At the ML-DFT (r2SCAN) level, LaLuMoO6 (P-31c) shows a universal anisotropy factor AU of 0.9.

At the ML-DFT (r2SCAN) level, RuTbSi2 (F-43m) shows a universal anisotropy factor AU of 0.7.

At the ML-DFT (r2SCAN) level, InCuSm (P-62m) shows a universal anisotropy factor AU of 1.2.

According to ML-DFT (r2SCAN), Co2AsTe3 (Pm) has a universal anisotropy factor AU of 0.24.

At the ML-DFT (r2SCAN) level, WV3 (Immm) shows a universal anisotropy factor AU of 1.0.

At the ML-DFT (r2SCAN) level, BiIn2Pd8 (C2/m) shows a universal anisotropy factor AU of 2.2.

According to ML-DFT (r2SCAN), HoGeCa (P-62m) has a universal anisotropy factor AU of 0.12.

At the ML-r2SCAN+U level, VHf15O32 (P1) shows a universal anisotropy factor AU of 0.4.

According to ML-r2SCAN+rVV10, Ag3CuAs4Se12 (P2_1/c) has a universal anisotropy factor AU of 1.4.

At the ML-r2SCAN+rVV10 level, RbInSe2 (rubidium indium selenide) (P4_12_12) shows a universal anisotropy factor AU of 0.9.

At the ML-DFT (r2SCAN) level, Pa2Ra2O7 (I-42m) shows a universal anisotropy factor AU of 0.5.

At the ML-DFT (r2SCAN) level, Ga3IrZr4 (Pmm2) shows a universal anisotropy factor AU of 1.8.

At the ML-DFT (r2SCAN) level, CsTi2Rh4Zr2 (I4/mmm) shows a universal anisotropy factor AU of 2.0.

According to ML-DFT (r2SCAN), Np2O5 (dineptunium pentoxide) (C2/c) has a universal anisotropy factor AU of 2.4.

At the ML-DFT (r2SCAN) level, PdRhLa2 (Amm2) shows a universal anisotropy factor AU of 1.0.

According to ML-DFT (r2SCAN), Au2Cu3Al3Ca4 (R-3m) has a universal anisotropy factor AU of 0.21.

At the ML-r2SCAN+rVV10 level, Ca3AsP (P21/c) shows a universal anisotropy factor AU of 0.4.

According to ML-DFT (r2SCAN), Zn17Yb2 (R-3m) has a universal anisotropy factor AU of 0.06.

At the ML-DFT (r2SCAN) level, Y2Fe6Co4As7S9 (Pm) shows a universal anisotropy factor AU of 0.12.

According to ML-DFT (r2SCAN), NiCo4Y (P-6m2) has a universal anisotropy factor AU of 0.18.

According to ML-DFT (r2SCAN), Fe6CaCu2 (P6/mmm) has a universal anisotropy factor AU of 0.5.

At the ML-DFT (r2SCAN) level, IrMgBa3O6 (C2/c) shows a universal anisotropy factor AU of 0.4.

According to ML-DFT (r2SCAN), Pd8SiSb2 (C2/m) has a universal anisotropy factor AU of 2.0.

According to ML-DFT (r2SCAN), Zr4ZnInCo4 (Pmm2) has a universal anisotropy factor AU of 0.5.

At the ML-r2SCAN+rVV10 level, RhSe6Cl3 (R-3c) shows a universal anisotropy factor AU of 5.

At the ML-DFT (r2SCAN) level, Pt3Rh4 (I4/mmm) shows a universal anisotropy factor AU of 0.27.

According to ML-DFT (r2SCAN), Sn2PdMg3Y3 (P-62m) has a universal anisotropy factor AU of 0.5.

At the ML-DFT (r2SCAN) level, InWZr (Imma) shows a universal anisotropy factor AU of 0.27.

According to ML-DFT (r2SCAN), AgTl2Y2 (P4/mbm) has a universal anisotropy factor AU of 0.8.

At the ML-DFT (r2SCAN) level, Li7Y18Sb21Pd2Rh (F-43m) shows a universal anisotropy factor AU of 0.3.

According to ML-DFT (r2SCAN), Rb2WO4 (dirubidium tungstate) (Pnma) has a universal anisotropy factor AU of 0.6.

According to ML-DFT (r2SCAN), InY3O (P6_3/mmc) has a universal anisotropy factor AU of 0.21.